Machine-learning estimates, not calculations

Compound & Symmetry & System & Method & Remark & Result \\
\hline
4H-SiC & - & Ag_{C}-Sb_{Si} complex & surrogate HSE06 & shallow levels aren't counted & transition level above valence band (-1/-2) 2.22 eV \\
alpha-quartz SiO2 & P3221 & Sn on Si's site next to interstitial vanadium (V, which isn't a vacancy) & surrogate HSE06 & shallow levels aren't counted & transition level above valence band (+1/0) 4.6 eV \\
monoclinic HfO₂ & - & pair made of substitutional C on the Hf site and interstitial vanadium & ML-estimated HSE06 & shallow levels aren't counted & transition level above valence band (-1/-2) 4.25 eV \\
monoclinic ZrO2 & P21/c & Sb on Zr's site next to interstitial H & surrogate HSE06 & shallow levels aren't counted & transition level above valence band (+2/0) 3.26 eV \\
α-Al₂O₃ & - & La_{Al}-Cᵢ complex & estimated HSE06 & shallow levels aren't counted & transition level above valence band (-1/-2) 5.58 eV \\